Task: estimate the ML-DFT-r2SCAN result for a (001)-oriented As15Se2S21 surface (P-1, no. 2).
Answer: ionization energy 5.37 eV

Q: What does ML-r²SCAN+rVV10 give for dilute chlorine on a lattice site in carbon (P63/mmc, no. 194)?
A: The heat of solution from its element is 5.22 eV.

Task: estimate the ML-DFT-r2SCAN result for K3MgCu2BiO6 (P1, no. 1) (at 300 K).
Answer: isotopically pure lattice thermal conductivity 2.01 W/(m K)

Q: What does ML-r²SCAN+rVV10 give for amorphous Ti43Zr32Si25 oxide (remark: a learned potential made the glass)?
A: The formation energy is -3.31 eV/atom.